* Cu11Zn [P2/m]: ML-r2SCAN interband ε2 (1.5 eV) 1.78